# Properties predicted by machine learning for materials that may not exist

According to ML-r2SCAN+rVV10 shifted to the HSE06 gap, Cu2MgZrSe4 in #121 has a predicted excess of the optical onset over the energy gap of 0.194 eV.

According to ML-r2SCAN shifted to the HSE06 gap+SOC, TlYSnBr6 in #163 has a predicted excess of the optical onset over the energy gap of 0.066 eV.

According to ML-r2SCAN shifted to the HSE06 gap, In2FeSb2S2O3 in Pbcm has a predicted excess of the optical onset over the energy gap of 0.259 eV.

According to ML-r2SCAN shifted to the HSE06 gap, Ca2BiCrO6 in #12 has a predicted excess of the optical onset over the energy gap of 0.515 eV.

At the ML-r2SCAN+rVV10 shifted to the HSE06 gap level, C4H2F5NaCl in #14 shows a predicted excess of the optical onset over the energy gap of 0.087 eV.

At the ML-r2SCAN+rVV10 shifted to the HSE06 gap level, Ru(HF2)F3 in #15 shows a predicted excess of the optical onset over the energy gap of 0.094 eV.

According to ML-r2SCAN shifted to the HSE06 gap, SrIn3GaGeO9 in P21/c has a predicted excess of the optical onset over the energy gap of 0.349 eV.

According to ML-r2SCAN+rVV10 shifted to the HSE06 gap, Ba2CaSe3 in #70 has a predicted excess of the optical onset over the energy gap of 0.311 eV.

At the ML-r2SCAN+rVV10 shifted to the HSE06 gap level, Ca3GeSe4 in Pmm2 shows a predicted excess of the optical onset over the energy gap of 0.033 eV.

At the ML-r2SCAN+U shifted to the HSE06 gap level, TiGeO3 in #87 shows a predicted excess of the optical onset over the energy gap of 0.425 eV.

According to ML-r2SCAN+rVV10 shifted to the HSE06 gap, CdPb8SeBr16 in P1 has a predicted excess of the optical onset over the energy gap of 0.177 eV.

According to ML-r2SCAN+rVV10 shifted to the HSE06 gap, C6H8Br2Cl4P4Pd in #15 has a predicted excess of the optical onset over the energy gap of 0.133 eV.

At the ML-r2SCAN shifted to the HSE06 gap level, pyrochlore scandium pyrogermanate shows a predicted excess of the optical onset over the energy gap of 0.308 eV.

According to ML-r2SCAN+rVV10 shifted to the HSE06 gap, Fr2CeBr2Cl4 in #12 has a predicted excess of the optical onset over the energy gap of 0.190 eV.

According to ML-r2SCAN+rVV10 shifted to the HSE06 gap, C20H28CoS6 in #2 has a predicted excess of the optical onset over the energy gap of 0.122 eV.

According to ML-r2SCAN+rVV10 shifted to the HSE06 gap, P15H14Cl2As2O2 in #2 has a predicted excess of the optical onset over the energy gap of 0.114 eV.

According to ML-r2SCAN shifted to the HSE06 gap+SOC, Tl2SnBr4 in #65 has a predicted excess of the optical onset over the energy gap of 0.260 eV.

At the ML-r2SCAN+rVV10 shifted to the HSE06 gap level, ordered Cs0.5Rb0.5PaI6 in #2 shows a predicted excess of the optical onset over the energy gap of 0.135 eV.

At the ML-r2SCAN+rVV10 shifted to the HSE06 gap level, Be2ICl3 in Cm shows a predicted excess of the optical onset over the energy gap of 0.329 eV.

At the ML-r2SCAN shifted to the HSE06 gap level, BaCaIrO5 in #15 shows a predicted excess of the optical onset over the energy gap of 0.140 eV.

At the ML-r2SCAN+rVV10 shifted to the HSE06 gap level, Zn4BiAs2AtO2 in P21/m shows a predicted excess of the optical onset over the energy gap of 0.301 eV.

According to ML-r2SCAN shifted to the HSE06 gap, K2CeZnO4 in #10 has a predicted excess of the optical onset over the energy gap of 0.286 eV.

At the ML-r2SCAN+rVV10 shifted to the HSE06 gap level, O18H48Ge5 in #146 shows a predicted excess of the optical onset over the energy gap of 0.116 eV.

According to ML-r2SCAN+rVV10 shifted to the HSE06 gap, K8HfSbAs3 in #22 has a predicted excess of the optical onset over the energy gap of 0.261 eV.

According to ML-r2SCAN+U shifted to the HSE06 gap, ZnSc2CrO6 in #176 has a predicted excess of the optical onset over the energy gap of 0.097 eV.

According to ML-r2SCAN shifted to the HSE06 gap, sodium tetratitanate in #12 has a predicted excess of the optical onset over the energy gap of 0.090 eV.

According to ML-r2SCAN+rVV10 shifted to the HSE06 gap, Cs2Sc2UTe6 in #12 has a predicted excess of the optical onset over the energy gap of 0.201 eV.

According to ML-r2SCAN shifted to the HSE06 gap, IrAsTe in P213 has a predicted excess of the optical onset over the energy gap of 0.599 eV.

According to ML-r2SCAN shifted to the HSE06 gap, Sr2TaN3 in C2/c has a predicted excess of the optical onset over the energy gap of 0.151 eV.

At the ML-r2SCAN+rVV10 shifted to the HSE06 gap level, BeIn2Se2S2 in #166 shows a predicted excess of the optical onset over the energy gap of 0.128 eV.

At the ML-r2SCAN shifted to the HSE06 gap level, Zn2Hg6O15F4 in #2 shows a predicted excess of the optical onset over the energy gap of 0.303 eV.

According to ML-r2SCAN shifted to the HSE06 gap, RbKScF5 in #15 has a predicted excess of the optical onset over the energy gap of 0.186 eV.